Machine-learning estimates, not calculations

Formula	Functional	Remark	Result
trigonal PtSe₂ (0001)/cubic TmAu (111) stack	ML-predicted r²SCAN+rVV10	-	interface separation energy 2.1 J/m^2
bcc Nb (110)/cubic ScPd₃ (111) stack	ML-predicted r²SCAN+rVV10	-	interface separation energy 3.8 J/m^2
hexagonal PbI₂ (0001)/cubic Ge (111) stack	ML-predicted r²SCAN+rVV10	-	interface separation energy 0.3 J/m^2
zircon-type CaCrO₄ (100)/hexagonal AlN (101̄0) stack	ML-predicted r²SCAN+rVV10	-	interface separation energy 0.9 J/m^2
antifluorite Ir₂P (110)/hexagonal Ti (101̄1) stack	ML-predicted r²SCAN+rVV10	-	interface separation energy 5.4 J/m^2
tetragonal Fe₂B (101)/cubic YH₂ (111) stack	ML-predicted r²SCAN+rVV10	-	interface separation energy 2.7 J/m^2
Ba (110)–CaTiO₃ (001) (orthorhombic perovskite type) interface	ML-predicted r²SCAN+rVV10	this method failed a lab check: a work of adhesion's change between two substrates	work of interfacial separation per unit area 1.1 J/m^2
Pm-3n Nb3Te(100) on Pm-3m NdZn(110)	ML-predicted r²SCAN+rVV10	-	interface separation energy 2.7 J/m^2
L12 ScRh₃ (110)/cubic ScNiBi (110) stack	ML-predicted r²SCAN+rVV10	this method failed a lab check: work of separation	interface separation energy 3.1 J/m^2
orthorhombic NiGe (101)/cubic Ba₃SnO (111) stack	ML-predicted r²SCAN+rVV10	-	interface separation energy 2 J/m^2
Fd-3m C(110) on Pbca HfO2(010)	ML-predicted r²SCAN+rVV10	-	interface separation energy 2.5 J/m^2
fcc Au (100)/hexagonal LaCu₂ (0001) stack	ML-predicted r²SCAN+rVV10	-	interface separation energy 2.8 J/m^2